Neural-network predictions for real and hypothetical materials.

ML-r²SCAN gives TaV5H4 (C2/m) a bulk resistivity at room temperature of 34.9 μΩ·cm.
ML-r2SCAN+U predicts that CaPt(BO<sub>3</sub>)<sub>2</sub> (I4mm) (remark: without LO-TO splitting) has an ω<sub>max</sub>(Γ) of 1358 1/cm.
ML-r2SCAN, without spin-orbit coupling, over all directions gives Li<sub>2</sub>Mg<sub>3</sub>Te<sub>4</sub>O<sub>16</sub> (P1) an electron effective mass of 0.52 m₀.
ML-HSE06 + spin-orbit coupling gives the InGaP (75% In)/In<sub>0.5</sub>Ga<sub>0.5</sub>As<sub>0.875</sub>Sb<sub>0.125</sub> heterojunction, strained to In<sub>0.625</sub>Al<sub>0.375</sub>As (001) (remark: this method failed a lab check) a valence band offset of In<sub>0.75</sub>Ga<sub>0.25</sub>P with respect to In<sub>0.5</sub>Ga<sub>0.5</sub>As<sub>0.875</sub>Sb<sub>0.125</sub> of -0.44 eV.
ML-r²SCAN gives MgIr<sub>2</sub>O<sub>4</sub> (Fd-3m) a formation enthalpy of -1.24 eV/atom.
ML-r2SCAN+rVV10 gives melt-quenched amorphous Al<sub>37.9</sub>La<sub>7.2</sub>O<sub>29.1</sub>N<sub>25.8</sub> (remark: a learned potential made the glass) an energy of formation ΔE<sub>f</sub> of -2.37 eV/atom.
ML-r2SCAN+rVV10 gives Rb<sub>2</sub>NaGdH<sub>6</sub> (Fm-3m) a formation enthalpy of -0.36 eV/atom.
ML-r2SCAN+rVV10 with HSE06 band edges gives tetragonal CuBSe<sub>2</sub>(101)/trigonal germanium dioxide (10-10) a valence band offset of CuBSe<sub>2</sub> with respect to GeO<sub>2</sub> of 3.49 eV.
ML-r2SCAN+rVV10 gives PbPt<sub>3</sub> (112) (P-4m2) a work function of 4.76 eV.
ML-r2SCAN+rVV10 predicts that melt-quenched amorphous Se-Ga-Te (26 at.% Ga and 7 at.% Te, balance Se) (remark: a learned potential made the glass) has an energy of formation ΔE<sub>f</sub> of -0.33 eV/atom.
ML-r²SCAN predicts that La5Rh2Sb (I4/mcm) has a formation enthalpy of -0.82 eV/atom.
ML-HSE gives monoclinic CNbO3Zn (P21) a static relative permittivity of 11.3.
ML-r2SCAN+rVV10 predicts that Y<sub>7</sub>Al<sub>2</sub>Te<sub>12</sub>MoSe<sub>3</sub> (Cmc2<sub>1</sub>) (T = 300 K) has a lattice thermal conductivity κ<sub>l</sub> in the absence of isotopic disorder of 1.10 W/m·K.
ML-r²SCAN gives melt-quenched amorphous Hf<sub>32.4</sub>Sr<sub>2.4</sub>O<sub>61.3</sub>N<sub>3.9</sub> (remark: a learned potential made the glass) a static dielectric constant of 19.2.
ML-HSE gives TiSO<sub>3</sub> (101) (P2<sub>1</sub>/m) (from the bulk band edges) a VBM depth below vacuum of 7.03 eV.
ML-r²SCAN predicts that InTi<sub>2</sub>Ir<sub>3</sub> (P4/mmm) has a Drude plasma frequency of 4.18 eV.